Q: What does ML-r2SCAN give for Mg2VO4Cl (Pbcm) (at 300 K)?
A: The Wigner coherence term as a percentage of total κ<sub>L</sub> is 14.